ML estimates for real and hypothetical materials

* CaIr₂GaGe [I4mm, No. 107]: ML-r2SCAN intraband plasma frequency 4.56 eV
* Ca₄GeSi [Cmmm, No. 65]: ML-r2SCAN r2SCAN plasma frequency 1.45 eV
* Ca₃Mg₉B₂Ir₁₀ [Imm2, No. 44]: ML-r2SCAN intraband plasma frequency 3.22 eV
* LaIrSi [P4/nmm, No. 129]: ML-r2SCAN+rVV10 intraband plasma frequency 2.84 eV
* Ce₂RhIn₈ [P4/mmm, No. 123]: ML-r2SCAN intraband plasma frequency 3.42 eV
* CaSc5 [Amm2]: ML-r2SCAN intraband plasma frequency 1.91 eV
* Ni₄Ga₃Zn [P4/mmm, No. 123]: ML-r2SCAN intraband plasma frequency 6.55 eV
* Zr₃ScGa₆Si₂Rh₁₂ [P6₃/mmc, No. 194]: ML-r2SCAN intraband plasma frequency 3.10 eV
* Ti₂Os₃Si [Cmmm, No. 65]: ML-r2SCAN intraband plasma frequency 2.01 eV
* Zr₃CoSi₂ [Pnma, No. 62]: ML-r2SCAN intraband plasma frequency 1.83 eV
* τ-boride Ta₂Ni₂₁B₆: ML-r2SCAN intraband plasma frequency 2.70 eV
* HfZrZnAl [I-4m2]: ML-r2SCAN intraband plasma frequency 4.01 eV
* Y₂Rh₆Sb [Fm-3m, No. 225]: ML-r2SCAN intraband plasma frequency 4.10 eV
* ZrPt3B2 [P21/c]: ML-r2SCAN intraband plasma frequency 3.18 eV
* Zr₄Mn₄Fe₉Ge₁₂ [I-42m, No. 121]: ML-r2SCAN intraband plasma frequency 1.60 eV
* Fe₇Al₂ [P-3m1, No. 164]: ML-r2SCAN intraband plasma frequency 5.50 eV
* Mn₄Cu₄AuF₂₆ [Fm-3m, No. 225]: ML-r2SCAN+U intraband plasma frequency 1.14 eV
* EuMg₂YIr [P4/mmm, No. 123]: ML-r2SCAN intraband plasma frequency 2.98 eV
* Pd₃Au₇ [C2/m, No. 12]: ML-r2SCAN intraband plasma frequency 6.33 eV
* Ti₅In₄Al [P4/mmm, No. 123]: ML-r2SCAN intraband plasma frequency 3.19 eV
* NbFeNiTeS₆ [I4/mmm, No. 139]: ML-r2SCAN intraband plasma frequency 1.92 eV
* Hf₅TaC₄ [C2/m, No. 12]: ML-r2SCAN intraband plasma frequency 2.84 eV
* MnFePb [I4/mmm, No. 139]: ML-r2SCAN intraband plasma frequency 4.46 eV
* KYbS₂ [R-3m, No. 166]: ML-r2SCAN+rVV10 intraband plasma frequency 0.82 eV